A fitted model's guesses for real and hypothetical materials:

Q: What does ML-HSE06 with spin–orbit coupling give for In0.1875Al0.8125As/GaAs0.875P0.125 on Si0.25Ge0.75(001) (remark: this method failed a lab check)?
A: The hole barrier from the first layer into the second is -0.31 eV.